| crystal | symmetry | functional | remark | result |
|---|---|---|---|---|
| film of CuGa2 on InAlP2(110) | - | ML-r2SCAN | - | interfacial energy per unit area (γ_int) 0.65 J/m^2 |
| β-Al0.5In0.25Ga1.25O3/β-(AlxIn1−x)2O3 (x = 0.75) (substrate: β-Ga2O3(010)) | - | an ML model of a dielectric-dependent hybrid + SOC | this method failed a lab check | valence band offset (β-Al0.5In0.25Ga1.25O3 relative to β-Al1.5In0.5O3) 0.33 eV |
| GaAs1−xPx (x = 0.375)/Ge1−xSnx (x = 0.0625) (substrate: GaAs0.75P0.25(001)) | - | ML-HSE06 + SOC | this method failed a lab check | valence band offset (GaAs0.625P0.375 relative to Ge0.9375Sn0.0625) -0.92 eV |
| KGa5Te8 | P2 | ML-r2SCAN+rVV10, quasi-harmonic to first order | - | r2SCAN-calculated average linear thermal expansivity at T = 300 K 13.1 ×10⁻⁶ K⁻¹ |
| Cs2RbAl(CN)6 | P21/c | ML-r2SCAN | - | me* 7.8 m_0 |
| amorphous La2O3-Ta2O5-WO3-P2O5 (molar ratio 52.2:17.7:23:7.1) | - | ML-r2SCAN+rVV10 | a learned potential made the glass | elastic modulus 72 GPa |
| amorphous La2O3-HfO2-ZrO2 (molar ratio 37:58.9:4.1) | - | ML-r2SCAN+rVV10 | a learned potential made the glass | formation energy -3.76 eV per atom |
| amorphous As77La23 oxide | - | ML-HSE06 | a learned potential made the glass | predicted band gap including tail states 4.67 eV |
| amorphous Te58As42 | - | ML-r2SCAN with HSE06's shift | a learned potential made the glass; this method failed a lab check | predicted Tauc gap 0.68 eV |
| In0.625Ga0.375As0.125P0.875/In0.3125Ga0.6875As0.9375P0.0625 (substrate: AlAs(001)) | - | ML-HSE06 + SOC | this method failed a lab check | valence band offset (In0.625Ga0.375As0.125P0.875 relative to In0.3125Ga0.6875As0.9375P0.0625) -0.42 eV |
| Ta2Se5 | C2/m | ML-r2SCAN+rVV10 | - | heat of formation -0.82 eV per atom |
| BaPt2F4 (110) | I4/mmm | ML-r2SCAN | - | vacuum work function 4.41 eV |
| Cr(110)/Na2O(110) interface | - | ML-r2SCAN+rVV10 with HSE06 band edges | - | ΦBn 0.09 eV |
| CsTlGa2Pb24S37 | C2/c | ML-r2SCAN | - | mh 2.37 m_0 |
| BaMg on amorphous SiO2 | - | ML-r2SCAN | a learned potential made the glass; this method failed a lab check | eWF 2.84 eV |
| MoNi3As3 | Pnma | ML-r2SCAN+rVV10 | - | heat of formation -0.26 eV per atom |
| InAs1−xPx (x = 0.4375)/In0.9375Al0.0625As0.9375Sb0.0625 (substrate: In0.75Al0.25Sb(001)) | - | ML-HSE06 + SOC | this method failed a lab check | valence band offset (InAs0.5625P0.4375 relative to In0.9375Al0.0625As0.9375Sb0.0625) -0.09 eV |
| CoSi2(111)–single-layer ZrNCl interface | - | ML-r2SCAN+rVV10 | - | Wad (unrelaxed) 0.27 J/m^2 |
| (Na,Pb)Ox-inserted amorphous SiO2/HfO2 (inserted cations: 75% Na, 25% Pb) | - | ML-r2SCAN | a learned potential made the glass; this method failed a lab check; the HfO2 is largely crystalline | gate threshold voltage shift -1.461 V |
| KNaTe | Pnma | ML-r2SCAN+rVV10 | without LO-TO splitting | top zone-centre optical mode 173 1/cm |
| Sb(0001)/Y2Si2O7(110) interface | - | ML-r2SCAN+rVV10 with HSE06 band edges | - | ΦBn 3.32 eV |
| amorphous MgO-SiO2-Y2O3 (molar ratio 68.7:28.7:2.6) | - | an ML model of a learned potential | - | mass density 3.00 g cm⁻³ |
| ZnxCd1−xSe (x = 0.375)/AlAs1−xSbx (x = 0.5) (substrate: GaP(001)) | - | ML-HSE06 + SOC | this method failed a lab check | valence band offset (Zn0.375Cd0.625Se relative to AlAs0.5Sb0.5) -1.06 eV |
| film of YTe on AlN(10-10) | - | ML-r2SCAN with HSE06 band edges | this method failed a lab check | ΦBn 2.04 eV |
| Ba3Zn2 (0001) | R-3 | ML-r2SCAN | - | vacuum work function 2.36 eV |
| CdGe2Cl6 | P-31m | ML-HSE06 | - | predicted bandgap energy 3.69 eV |
| Mn3Nb6AgN9 (111) | Pm-3m | ML-r2SCAN | - | vacuum work function 4.27 eV |
| Rh5N6 | Cmmm | ML-r2SCAN | - | bulk modulus 278 GPa |
| Cr3Ru gate electrode on a-Al2O3, with 4.5 interfacial O atoms per nm² | - | ML-r2SCAN | a learned potential made the glass; this method failed a lab check | eWF 4.71 eV |
| palmierite-type Sr3V2O8(01-12)/rhombohedral KPrS2(10-14) interface | - | ML-r2SCAN+rVV10 | this method failed a lab check | interfacial work of separation 0.73 J/m^2 |
| CaIr2Bi | R-3m | ML-r2SCAN | - | predicted bandgap energy 0.00 eV |
| BiPdTe | P63/mmc | ML-HSE06 | - | predicted bandgap energy 0.00 eV |